Machine-learning estimates, not calculations

When Ho(10-11) grown on TiN(100) is calculated with ML-predicted r2SCAN+rVV10, the work of separation (WoS) is 2.3 J m⁻².

We ran ML-predicted r2SCAN+rVV10 on Li(110)/orthorhombic perovskite-type LaScO3(010) (remark: this method failed a lab check: a work of adhesion's change between two substrates) and found that its interfacial cleavage energy is 1.9 J m⁻².

When Sr(001)/ZrO2(001) (tetragonal zirconia type) is calculated with ML-predicted r2SCAN+rVV10 (remark: this method failed a lab check: a work of adhesion's change between two substrates), the interfacial cleavage energy is 1.2 J m⁻².

When V3B2(201) grown on NiAl(110) is calculated with ML-predicted r2SCAN+rVV10, the work of separation (WoS) is 4.5 J m⁻².

When PrMg(100) grown on TiB(210) is calculated with ML-predicted r2SCAN+rVV10, the work of separation (WoS) is 2.5 J m⁻².

We ran ML-predicted r2SCAN+rVV10 on Ag2MoO4(110) grown on hexagonal BN(0001) and found that its work of separation (WoS) is 0.4 J m⁻².

We ran ML-predicted r2SCAN+rVV10 on YGe(010) grown on SrCaSi(001) (remark: this method failed a lab check: work of separation) and found that its work of separation (WoS) is 1.2 J m⁻².

When NbP(001) grown on PtSi(011) is calculated with ML-predicted r2SCAN+rVV10, the work of separation (WoS) is 3.6 J m⁻².

When MnF2(110) grown on TbAsO4(100) is calculated with ML-predicted r2SCAN+rVV10, the work of separation (WoS) is 0.9 J m⁻².

When Li(110) on Ta-ended Ta2AlC(0001) (211 MAX structure) is calculated with ML-predicted r2SCAN+rVV10 (remark: this method has passed no lab check, and failed one on pairs that react), the interfacial cleavage energy is 2.3 J m⁻².

We ran ML-predicted r2SCAN+rVV10 on In(001) grown on Ti2AlN(0001) and found that its work of separation (WoS) is 3 J m⁻².

We ran ML-predicted r2SCAN+rVV10 on PtSn2(111) grown on K2PtCl4(100) (remark: this method failed a lab check: work of separation) and found that its work of separation (WoS) is 0.3 J m⁻².

We ran ML-predicted r2SCAN+rVV10 on Fm-3m Co2MnGa(110) on Fd-3m Mg2GeO4(110) (remark: this method failed a lab check: work of separation) and found that its work of separation (WoS) is 2.1 J m⁻².

We ran ML-predicted r2SCAN+rVV10 on Fm-3m Rh2P(111) on P-6m2 WN(10-10) and found that its work of separation (WoS) is 2 J m⁻².

We ran ML-predicted r2SCAN+rVV10 on Pnma SnSe(100) on P-3m1 La2O2Se(01-11) and found that its work of separation (WoS) is 0.5 J m⁻².

We ran ML-predicted r2SCAN+rVV10 on CuAl2(101) grown on RbTmS2(10-14) (remark: this method failed a lab check: work of separation) and found that its work of separation (WoS) is 1 J m⁻².

When P-6m2 MoC(10-10) on I-42d CuAlS2(110) is calculated with ML-predicted r2SCAN+rVV10 (remark: this method failed a lab check: work of separation), the work of separation (WoS) is 1.4 J m⁻².

We ran ML-predicted r2SCAN+rVV10 on K(110)/fluorite-type SrF2(110) (remark: this method failed a lab check: a work of adhesion's change between two substrates) and found that its interfacial cleavage energy is 0.3 J m⁻².

When YN(100) grown on SrCl2(111) is calculated with ML-predicted r2SCAN+rVV10, the work of separation (WoS) is 0.2 J m⁻².

We ran ML-predicted r2SCAN+rVV10 on SrHg(100) grown on Lu(10-10) and found that its work of separation (WoS) is 2.1 J m⁻².

When Ni2Si(100) grown on SrZnO2(100) is calculated with ML-predicted r2SCAN+rVV10 (remark: this method failed a lab check: work of separation), the work of separation (WoS) is 1.5 J m⁻².

When Fm-3m CoSi2(111) on Pm-3m HfRu(110) is calculated with ML-predicted r2SCAN+rVV10, the work of separation (WoS) is 4.1 J m⁻².

We ran ML-predicted r2SCAN+rVV10 on Ir(001)/δ-MoN-type MoN(10−11) (remark: this method has passed no lab check, and failed one on pairs that react) and found that its interfacial cleavage energy is 4.6 J m⁻².

When Im-3m W(110) on C2/c ZnSiO3(110) is calculated with ML-predicted r2SCAN+rVV10 (remark: this method failed a lab check: work of separation), the work of separation (WoS) is 2 J m⁻².